All results below come from a machine-learned surrogate that estimates what the named method would give; none is a calculation or measurement. Some random noise has been added.

The predicted association energy for neutral defects (isolated defects minus complex) for a pair made of a S-for-Te substitution and interstitial Pd in cubic CdTe, using estimated HSE06, is 0.08 eV.
The E_bind (positive means attraction) for neutral pair from neutral constituents that estimated HSE06 assigns to a defect pair of Hf replacing Al and Sb replacing Al (Hf_{Al}–Sb_{Al}) in AlN is 0.78 eV.
The estimated HSE06 data give the complex binding energy (neutral pair from neutral constituents, > 0 is attractive) for As substituting for Y paired with a W interstitial defect in cubic Y2O3 as 3.7 eV.
For the Na_Mo-N_S complex in molybdenite (moly disulfide) (P6₃/mmc, hexagonal), the estimated HSE06 binding energy (positive if they attract) (between neutral defects) is 0.5 eV.
We consider As incorporated on the Ca sublattice adjacent to S incorporated on the F sublattice in fluorite calcium difluoride, for which the estimated HSE06 complex binding energy for neutral defects (positive if bound) is 6.5 eV.
The table lists the estimated HSE06 complex binding energy (neutral defects, positive if bound) for Sc in an interstitial position paired with Al in an interstitial position in sinoite (disilicon dinitride oxide) as about 1.4 eV.
The short answer is that the estimated HSE06 E_b (energy cost of separating the pair) for neutral pair from neutral constituents for the S_N–S_N pair in wurtzite AlN is 0.5 eV.
In estimated HSE06, the E$_b$ for neutral defects (> 0 is attractive) associated with an arsenic–titanium defect pair (As$_\text{C}$–Ti$_\text{i}$) in zinc-blende SiC is 0.25 eV.
Applied to Na replacing Ti next to Be replacing Ti in rutile (O2Ti), estimated HSE06 gives the pairing energy (energy released on pairing) for neutral defects as -1.5 eV.
In the case of As on O's site next to interstitial B in rutile SnO2 (P42/mnm), the complex binding energy (isolated defects minus complex) for neutral pair from neutral constituents from estimated HSE06 is 1.2 eV.
Estimated HSE06 predicts the association energy (neutral defects, positive if bound) for a defect pair of the In vacancy and a Cr-on-Ga substitution in IGZO (P2/m, long-range-ordered alloy) to be 1.8 eV.
Checked the estimated HSE06 binding energy (neutral pair from neutral constituents, > 0 is attractive) for the complex formed by a selenium atom occupying an oxygen lattice site and gold in an interstitial position in quartz (silica) (#154) and got 0.3 eV.
Within the estimated HSE06 approximation, the E_bind for neutral pair from neutral constituents (energy cost of separating the pair) for Si_O–Si_O in beta-gallia takes the value about -1.2 eV.
